Output of a DFT surrogate for materials that may not exist (not simulated directly).

ML-r²SCAN run on Cu6NbVSe8 (space group P-42m) finished: h⁺ polaron binding energy = 3.1 meV
ML-r²SCAN run on Bi4O4S3 (space group No. 38) finished: h⁺ polaron binding energy = 72 meV